Surrogate-model predictions

[ML-predicted DFT-HSE06] c-silicon, Co_i-Au_Si associate: E_bind (Au_Si^{1-} + Co_i^{1+} → (Au_Si-Co_i)^{0}, isolated defects minus complex) = 1.04 eV
[ML-estimated DFT-HSE06] wurtzite GaN (P63mc), C on Ga's site next to interstitial Ga: E_bind (neutral defects, isolated defects minus complex) = 4.29 eV
[surrogate DFT-HSE06] 4H-SiC (P63mc), Pt on C's site next to interstitial H: E_bind (Pt_C^{0} + H_i^{1+} → (Pt_C-H_i)^{1+}, isolated defects minus complex) = 1.46 eV
[estimated DFT-HSE06] o-hafnia (Pca21), V_Hf-Se_O associate: E_bind (Se_O^{2+} + V_Hf^{0} → (Se_O-V_Hf)^{2+}, isolated defects minus complex) = 6.12 eV
[surrogate DFT-HSE06] HZO (HfZrO4) (Pc), Co_i-W_Hf associate, an ordered alloy (remark: shallow levels aren't counted): ε(1-/2-) − Ev = 4.79 eV
[estimated DFT-HSE06] 2H-tungsten disulfide, C_W-Be_W associate (remark: shallow levels aren't counted): ε(0/1-) − Ev = 0.4 eV
[surrogate DFT-HSE06] rhombohedral yttrium oxyfluoride, migration of the titanium interstitial, neutral: migration barrier = 1.5 eV
[surrogate DFT-r2SCAN] zinc blende ZnSe, migration of the tin interstitial, neutral: migration barrier = 0.74 eV
[ML-DFT-r2SCAN] θ-aluminum oxide, migration of the niobium interstitial, +5 charge state: migration barrier = 2.03 eV
[ML-DFT-HSE06] zinc-blende AlAs (F-43m), F on As's site next to Li on Al's site: E_bind (F_As^{2+} + Li_Al^{1-} → (F_As-Li_Al)^{1+}, isolated defects minus complex) = 1.97 eV
[surrogate DFT-HSE06] beta-gallium(III) oxide (C2/m), Co_i-S_O associate: E_bind (Fermi energy at mid-gap, isolated defects minus complex) = -0.04 eV
[estimated DFT-HSE06] rutile germania (P42/mnm), V_Ge-Se_O associate: E_bind (Se_O^{4+} + V_Ge^{0} → (Se_O-V_Ge)^{4+}, isolated defects minus complex) = 7.07 eV
[estimated DFT-r2SCAN] LiTaO3 (R3c), Br migration by the interstitial mechanism, rhombohedral, charge +1: migration barrier = 1.04 eV
[ML-estimated DFT-r2SCAN] monoclinic zirconium dioxide, migration of the gold interstitial, +1 charge state: migration barrier = 2.09 eV
[ML-predicted DFT-HSE06] β-Si3N4 (P63/m), As on N's site next to interstitial Mn (remark: shallow levels aren't counted): ε(1+/0) − Ev = 3.29 eV
[estimated DFT-HSE06] diamond (carbon), In_C-I_C associate (remark: shallow levels aren't counted): ε(2+/1+) − Ev = 2.46 eV
[ML-estimated DFT-r2SCAN] wurtzite aluminum nitride, migration of the nickel interstitial, +1 charge state: migration barrier = 1.02 eV
[estimated DFT-HSE06] wurtzite beryllium oxide (P63mc), Na_i-Ge_Be associate (remark: shallow levels aren't counted): Ec − ε(1-/2-) = 1.06 eV
[ML-DFT-HSE06] hafnon (hafnium silicate), Si_i-Ge_Hf associate: E_bind (Fermi energy at mid-gap, isolated defects minus complex) = 2.95 eV
[surrogate DFT-HSE06] sinoite (disilicon dinitride oxide), O_i-Li_Si associate: E_bind (Li_Si^{1+} + O_i^{0} → (Li_Si-O_i)^{1+}, isolated defects minus complex) = 2.09 eV
[ML-predicted DFT-HSE06] rutile tin dioxide (P42/mnm), Ge_Sn-C_Sn associate: E_bind (C_Sn^{1+} + Ge_Sn^{0} → (C_Sn-Ge_Sn)^{1+}, isolated defects minus complex) = 0.55 eV
[ML-estimated DFT-HSE06] zincite (zinc oxide), Sb_Zn-Li_Zn associate: E_bind (Li_Zn^{1-} + Sb_Zn^{2+} → (Li_Zn-Sb_Zn)^{1+}, isolated defects minus complex) = 1.06 eV
[estimated DFT-r2SCAN] rutile titanium dioxide, migration of the bismuth interstitial, +5 charge state: migration barrier = 1.81 eV
[ML-DFT-HSE06] zinc blende boron nitride, Mo_B-Li_B associate: E_bind (Li_B^{2-} + Mo_B^{1+} → (Li_B-Mo_B)^{1-}, isolated defects minus complex) = 1.89 eV
[ML-DFT-r2SCAN] Sc2O3 (Ia-3), Cu migration by the vacancy mechanism, bixbyite, on Sc's site, paired with a vacancy of Sc, charge -5: migration barrier = 2.07 eV
[estimated DFT-HSE06] zinc blende gallium phosphide (F-43m), Ni_i-Cd_Ga associate (remark: shallow levels aren't counted): Ec − ε(1+/0) = 1.82 eV
[ML-DFT-r2SCAN] orthorhombic nickel monosilicide, silicon-vacancy-assisted migration of silicon-site lutetium: migration barrier = 2.07 eV
[surrogate DFT-HSE06] molybdenite (molybdenum disulphide) (P63/mmc), Ni_i-Mg_Mo associate: E_bind (Mg_Mo^{2-} + Ni_i^{0} → (Mg_Mo-Ni_i)^{2-}, isolated defects minus complex) = 1.33 eV
[ML-predicted DFT-HSE06] C-type yttria, Nb_Y-F_O associate: E_bind (neutral defects, isolated defects minus complex) = 0.32 eV
[ML-predicted DFT-HSE06] α-tin monoxide, S_O-Nb_Sn associate: E_bind (neutral defects, isolated defects minus complex) = 0.03 eV
[ML-estimated DFT-HSE06] low quartz (silica), Zr_Si-Zn_Si associate: E_bind (Zn_Si^{2-} + Zr_Si^{0} → (Zn_Si-Zr_Si)^{2-}, isolated defects minus complex) = 0.04 eV
[surrogate DFT-HSE06] zinc blende gallium arsenide, W_Ga-Se_As associate: E_bind (neutral defects, isolated defects minus complex) = 0.8 eV